A fitted model's guesses for materials that may not exist (not simulated directly).

V2H/ZnSe (110) interface by ML-r2SCAN meta-GGA => interface energy E_int 0.93 J/m^2
Ta5B6 on InAlAs2(001) by ML-r2SCAN meta-GGA => interface energy E_int 1.75 J/m^2
ErAs/ZnS (110) interface by ML-r2SCAN meta-GGA => interface energy E_int -0.36 J/m^2
ZrCu5/SiGe (110) interface by ML-r2SCAN meta-GGA => interface energy E_int 0.46 J/m^2
CrP2/diamond (001) interface by ML-r2SCAN meta-GGA => interface energy E_int 4.12 J/m^2
Hf2Pd/ZnO (000-1) interface by ML-r2SCAN meta-GGA => interface energy E_int -4.55 J/m^2
ScAs/InP (001) interface by ML-r2SCAN meta-GGA => interface energy E_int 0.46 J/m^2
NbGa3/Ge (111) interface by ML-r2SCAN meta-GGA => interface energy E_int 1.10 J/m^2
Pd3P/GaN (000-1) interface by ML-r2SCAN meta-GGA => interface energy E_int 1.42 J/m^2
ErAu/GaP (001) interface by ML-r2SCAN meta-GGA => interface energy E_int -0.27 J/m^2
Pt2Si/GaN (0001) interface by ML-r2SCAN meta-GGA => interface energy E_int 1.31 J/m^2
Pd3Sn on 4H-SiC(0001) by ML-r2SCAN meta-GGA => interface energy E_int 1.06 J/m^2
NbB2/ZnTe (110) interface by ML-r2SCAN meta-GGA => interface energy E_int 1.39 J/m^2
Zr3Cu4Si2/CdZnTe2 (001) interface by ML-r2SCAN meta-GGA => interface energy E_int 0.46 J/m^2
RhPb2/AlGaN2 (0001) interface by ML-r2SCAN meta-GGA => interface energy E_int 1.55 J/m^2
WSi2 on N-terminated diamond(001) by ML-r2SCAN meta-GGA => interface energy E_int 3.87 J/m^2
TaV2/InGaP2 (001) interface by ML-r2SCAN meta-GGA => interface energy E_int -0.37 J/m^2
V3Pt/diamond (111) interface by ML-r2SCAN meta-GGA => interface energy E_int 3.30 J/m^2
TiNi3/InAlAs2 (110) interface by ML-r2SCAN meta-GGA => interface energy E_int 1.13 J/m^2
TaRh3/β-Ga2O3 (001) interface by ML-r2SCAN meta-GGA => interface energy E_int 1.82 J/m^2
Sr5Si3/Cd2SeTe (001) interface by ML-r2SCAN meta-GGA => interface energy E_int -1.79 J/m^2
TaIr/InP (001) interface by ML-r2SCAN meta-GGA => interface energy E_int 0.81 J/m^2
HfAl3/CdSe (0001) interface by ML-r2SCAN meta-GGA => interface energy E_int 0.48 J/m^2
PtTe on 3C-SiC(110) by ML-r2SCAN meta-GGA => interface energy E_int 1.53 J/m^2
Ni3Sn4/InAlAs2 (110) interface by ML-r2SCAN meta-GGA => interface energy E_int 0.84 J/m^2
PtBi/ZnO (10-10) interface by ML-r2SCAN meta-GGA => interface energy E_int 1.05 J/m^2
Au3Zn/AlAs (001) interface by ML-r2SCAN meta-GGA => interface energy E_int 0.50 J/m^2
Fe3Si on AlP(001) by ML-r2SCAN meta-GGA => interface energy E_int 2.08 J/m^2
Hf3Rh5/SiGe (110) interface by ML-r2SCAN meta-GGA => interface energy E_int 0.33 J/m^2
TiCu2Al/CdSe (0001) interface by ML-r2SCAN meta-GGA => interface energy E_int 0.33 J/m^2
HfAl3/ZnS (110) interface by ML-r2SCAN meta-GGA => interface energy E_int 0.73 J/m^2
Ta2AlC/ZnS (110) interface by ML-r2SCAN meta-GGA => interface energy E_int 0.23 J/m^2